Formula & Space group & Functional & E_form [eV/atom] \\
\hline
Sn₂Tc₃O₈ & P2/m & ML-HSE06 & -1.41 \\
Y₄Ga₂Si₃Te₁₅ & I-42d & ML-r2SCAN+rVV10 & -0.76 \\
BaNb2Si2 & I4/mmm & ML-r²SCAN & -0.41 \\
LiHg₂InTe₄ & P321 & ML-HSE06+D3 & -0.43 \\
As₂S₂O & P-1 & ML-HSEsol & -0.45 \\
CrFe₄Sn & F-43m & ML-r²SCAN & 0.14 \\
LaMn₂In & Pmma & ML-r²SCAN & -0.25 \\
Ir₃InGa & R-3m & ML-r²SCAN & -0.18 \\
TiGe7O16 & P2/m & ML-r²SCAN & -2.02 \\
Ni₁₅Au₆Ge & P3 & ML-r²SCAN & 0.06 \\
LaMn7 & P-6m2 & ML-r²SCAN & 0.05 \\
Ce2YPaO8 & I-4m2 & ML-r²SCAN & -3.85 \\
Fr₂NaHfOF₅ & I4mm & ML-r²SCAN & -3.37 \\
Ti₂TaSn & P4/mmm & ML-r²SCAN & -0.25 \\
SiBi & P-3m1 & ML-r2SCAN+rVV10 & 0.15 \\
C₂₆H₂₂CuN₄O₁₀ & P-1 & ML-r²SCAN & -0.30 \\